Surrogate-model predictions

## cubic RbBr(100) on top of cubic SrF₂(110)
ML-r2SCAN+rVV10 results
work of separation: 0.3 J/m²

## tetragonal MoSi₂(001) on top of cubic ErSb(100)
ML-r2SCAN+rVV10 results
work of separation: 1.6 J/m²

## rhombohedral RbDyS₂(0001) on top of trigonal MgBe₂N₂(0001)
ML-r2SCAN+rVV10 results
work of separation: 0.2 J/m²

## rhombohedral Ni₃S₂(101̄1) on top of rhombohedral CaSnO₃(011̄2)
ML-r2SCAN+rVV10 results
remark: this method failed a lab check: work of separation
work of separation: 1.1 J/m²

## cubic GaSb(110) on top of orthorhombic Sc₂Se₃(001)
ML-r2SCAN+rVV10 results
work of separation: 0.4 J/m²

## cubic PtP₂(100) on top of orthorhombic SrBi₂Ta₂O₉(100)
ML-r2SCAN+rVV10 results
work of separation: 2 J/m²

## P-3m1 CaI2(0001) on Pmc21 ScAlN2(100) [wurtzite (11-20)]
ML-r2SCAN+rVV10 results
work of separation: 0.4 J/m²

## tetragonal NdOBr(001) on top of cubic PbSe(100)
ML-r2SCAN+rVV10 results
work of separation: 0.2 J/m²